# A fitted model's guesses for materials that may not exist (not simulated directly)

Calculations on Ba$_{2}$Ga$_{12}$Ir$_{3}$Rh [C2] with ML-HSE yield a predicted band gap of 0.00 eV.

With ML-HSE, we obtain for Sr2NbMoN5 [Cmc21] a predicted band gap of 2.49 eV.